Machine-learning estimates, not calculations

ScPt(110) (Pm-3m) on K2PdCl6(110) (Fm-3m) by estimated r2SCAN+rVV10 (remark: this method failed a lab check: work of separation) -> W_sep 2 J m-2
Na(110) (Im-3m) on GaN(100) (F-43m) by estimated r2SCAN+rVV10 (remark: this method failed a lab check: work of separation) -> W_sep 2.3 J m-2